Neural-network predictions for real and hypothetical materials (not first-principles results).

| crystal | space group | functional | valence-band spin-splitting constant [eV Å] |
|---|---|---|---|
| Co3Al2O6 | Cmce | ML-r2SCAN with spin–orbit coupling | 0.0000 |
| rhombohedral barium orthotellurate | R$\bar{3}$ | ML-r2SCAN with spin–orbit coupling | 0.0000 |
| monoclinic Cs$_{2}$Sc$_{5}$Se$_{10}$Tl$_{3}$ | P2/c | ML-r2SCAN with spin–orbit coupling | 0.0000 |
| cubic AgCs$_{6}$O$_{10}$Te$_{2}$ | Im$\bar{3}$m | ML-r2SCAN with spin–orbit coupling | 0.0000 |
| orthorhombic AgK$_{2}$Sb | Cmcm | ML-r2SCAN with spin–orbit coupling | 0.0000 |
| monoclinic AgO$_{8}$W$_{2}$Y | P2/c | ML-r2SCAN with spin–orbit coupling | 0.0000 |
| triclinic Cl$_{2}$H$_{22}$N$_{2}$O$_{4}$P$_{10}$ | P$\bar{1}$ | ML-r2SCAN with spin–orbit coupling | 0.0000 |
| Sr5ZnN4 | P21 | ML-r2SCAN with spin–orbit coupling | 0.0854 |